Estimates, from a fitted model

ML-estimated static dielectric constant ε_s
Ba1 Ni3 O12 Ti4 = 39
Eu1 Nb1 O6 Ti1 = 34
Bi2 S4 Sr1 = 54
Zr3SnO8 (space group Pbcn) = 21
As1 K1 O4 Zn1 = 6.8
Cr1 Mn1 O6 Ta1 = 22
Mo1 O14 Sm2 W4 = 21
Ga1 K3 O8 P2 = 7.2
Ba1 O7 Se2 = 9
Gd2 I2 Si1 = 16
Ba0.15In2O4Sr0.85 = 14
Na1.87Ag0.13MoO4 = 6.8
Nb1 O6 Tb1 Ti1 = 28
Y2Al2CoPO10 = 10
I3 Nb1 O1 = 11
Ca4MgTa2Sb2O7 = 20
Li1 O4 Ta1 Zn1 = 15
Sr5Ta3.7Nb0.3O15 = 35
Ti0.6Sn0.4PbO3 = 702
B2 Li1 O6 Ta1 = 14
MgV2H8CN2O5 = 6.4
As1 Ce4 H3 O13 W1 = 15
Bi1 Mo2 Na1 O8 = 24
Cl2 Cu2 Fe1 K1 O3 = 7.8
K0.7Rb0.3ClO4 = 6.0
O6 Se1 Sr2 Zn1 = 15
Cr1 O1 = 13
Ge3 Sc1 Te5 = 55